Estimates for ideal, clean interfaces

Pd (110) grown on Sb2S3 (100) | estimated r2SCAN+rVV10 (remark: this method failed a lab check: work of separation) | work of separation: 2.16 J/m²
Zr3Al3C5 (0001) grown on YGe3 (001) | estimated r2SCAN+rVV10 | work of separation: 2.15 J/m²